Estimated by a model fitted to DFT

ML-HSE06 gives a nearest-neighbor pair of substitutional S on the O sublattice and a P_O substitution in α-quartz SiO2 (remark: shallow levels aren't counted) a 0/-1 level below the conduction band minimum of 3.6 eV.

estimated HSE06 predicts that a single N atom replacing O with substitutional As on the O site as its nearest neighbour in monoclinic HfO2 (remark: shallow levels aren't counted) has a +4/+2 thermodynamic level below the CBM of 3.68 eV.

estimated HSE06 gives N on C's site next to Zr on C's site in C (Fd-3m) (remark: shallow levels aren't counted) a +1/0 thermodynamic level below the CBM of 1.96 eV.

surrogate HSE06 gives the Ni interstitial adjacent to a single Zr atom replacing Ge in quartz-type GeO2 (remark: shallow levels aren't counted) a +1/0 thermodynamic level below the CBM of 2.59 eV.

ML-HSE06 gives Ge on B's site next to Si on B's site in h-BN (P63/mmc) (remark: shallow levels aren't counted) a charge transition level (-1/-2) below the conduction band minimum of 0.97 eV.

ML-predicted HSE06 gives the F_S-Li_Zn complex in zinc-blende ZnS (remark: shallow levels aren't counted) a 0/-2 thermodynamic level below the CBM of 0.16 eV.

ML-estimated HSE06 predicts that a nearest-neighbor pair of a Zr_Al substitution and Hf on the Al site in θ-Al2O3 (C2/m) (remark: shallow levels aren't counted) has a transition level below conduction band (+2/+1) of 2.07 eV.

ML-HSE06 gives the 1NN complex of the N_O substitutional defect with a single As atom replacing Y in cubic Y2O3 (remark: shallow levels aren't counted) a E_C − ε(+4/+3) of 4.24 eV.

ML-estimated HSE06 gives W on La's site next to interstitial Cr in hexagonal La2O3 (remark: shallow levels aren't counted) a E_C − ε(-2/-3) of 0.54 eV.

estimated HSE06 gives an extra, interstitial Ga atom beside Sn substituting for Ga in zinc-blende GaP (remark: shallow levels aren't counted) a charge transition level (+3/+2) below the conduction band minimum of 2.17 eV.

surrogate HSE06 gives a nearest-neighbor pair of a Co_i interstitial and an Ag atom occupying a Sn site in rutile SnO2 (P42/mnm) (remark: shallow levels aren't counted) a E_C − ε(+1/0) of 1.7 eV.

surrogate HSE06 predicts that Ge at a site normally held by Hf directly beside substitutional Hf on the O site in HfZrO4 (Pc) (an ordered alloy) (remark: shallow levels aren't counted) has a transition level below conduction band (0/-2) of 1.2 eV.